Approximate values: calculated results with some random noise added.

Turning to B incorporated on Ga or In sites at the In0.5Ga0.5P/GaAs(001) heterojunction interface (1.56×10¹⁴ cm⁻²), the approximate HSE06 energy to transfer the dopant from the In0.5Ga0.5P interior to the interface amounts to about -0.07 eV.
Within approximate HSE06, the (+/0) defect level below the bottom of the conduction band for the Si_Ga-V_In complex in CuAu-type In0.5Ga0.5As (alloy in an ordered configuration) (remark: Si_Ga–v_In(+1) can rearrange into a lower defect; Si_Ga–v_In can rearrange into a lower defect; at or just beyond a band edge in HSE06) comes to 1.0 eV.
Evaluating the migration barrier height along [0 1 0] for interstitial germanium (Ge_i) diffusion in ordered crystalline InGaZnO4 (q = +2) with approximate r2SCAN gives 1.48 eV.
Our approximate r2SCAN estimate of the highest transition state energy for dopant hopping for vacancy-assisted diffusion of substitutional niobium on germanium sites in rutile GeO2 (q = -3) is 3.3 eV.
The value we adopt for the approximate r2SCAN+rVV10 with HSE06 band edges barrier height for electrons going from WSe2 to CF of a vertical CF/WSe2 heterostructure of monolayers is -0.40 eV.
For the F_O-N_O complex in ZrSiO4 (#141), we find the approximate r2SCAN energy of the lowest-lying structure found with net charge 0 and pair distance 4.92 Å, referenced to the closest pair to be 0.34 eV.
Within approximate r2SCAN (VASP, relaxed), the change in electron Schottky barrier height for B_i in the a-Ti0.50(Si,Ge)0.50 layer of a contact to Si0.5Ge0.5 (site 2, coordination 3 Ti + 2 Ge + 4 Si, sample 16) comes to -0.09 eV.
Method: approximate r2SCAN; property: band offset shift (Ge − Si); structure: O_i at the Ge/Si(110) heterointerface (0.8×10¹⁴ cm⁻²); value: about 0.00 eV.
Approximate HSE06 predicts the binding energy (neutral defects, positive means attraction) for the Ag_Zn-Cl_S complex in zinc-blende ZnS (#216) to be 4.10 eV.
Within the approximate r2SCAN+rVV10 with HSE06 band edges approximation, the barrier height for holes going from BaMoO4 to Si2N2O for I41/a BaMoO4(101) on Cmc21 Si2N2O(110) takes the value -1.0 eV.
Method: approximate HSE06; property: segregation energy from bulk Si; structure: the Si0.75Ge0.25/Si(110) heterojunction with Te on an interfacial Ge or Si site (1.19×10¹⁴ cm⁻²) (remark: the alloy is an ordered stand-in); value: -0.08 eV.
Result for vacancy-assisted diffusion of substitutional germanium on gold sites in fcc Au, approximate r2SCAN level, E_f^vac: 0.33 eV.
The short answer is that the approximate r2SCAN energy of the lowest-lying structure found with net charge 0 and pair distance 4.65 Å, referenced to the closest pair for the N_O-Si_Sc complex in cubic Sc2O3 (#206) is about 0.30 eV.
Modelling Te in place of As or P at the interface of In0.5Ga0.5As on InP(001) (1.43×10¹⁴ per cm²) with approximate r2SCAN, one finds that the E(P site, 6th atomic layer of InP) − E(main interface site) is 0.10 eV.
The entry for interstitial hydrogen (H_i) diffusion in ordered zinc-blende Si0.5Ge0.5 (q = +1) records the approximate r2SCAN three-dimensional migration energy as about 0.74 eV.
Question: For the amorphous Ti0.33(Si,Ge)0.67 contact to Si0.5Ge0.5 with Si replaced by Sb at film site 10 (sample 1, neighbouring atoms 6 Ti, 1 Ge and 1 Si), what is the E_seg (bulk → site) in approximate r2SCAN (VASP, relaxed)? Answer: -0.37 eV.
According to approximate HSE06, the three-dimensional migration energy for interstitial tantalum (Ta_i) diffusion in bixbyite In2O3 (q = +5) (remark: In r2SCAN a form with the displaced host atom further from the guest, or the host further rearranged, lies up to 1.2 eV below the lowest compact form) equals about 1.23 eV.
This section concerns vacancy-assisted diffusion of substitutional tin on titanium sites in rutile TiO2 (q = -4), whose highest transition state energy for dopant hopping in approximate r2SCAN is about 2.58 eV.
